| compound | symmetry | method | predicted band gap [eV] |
|---|---|---|---|
| Cr5Si | Cmmm | ML-r²SCAN | 0.0 |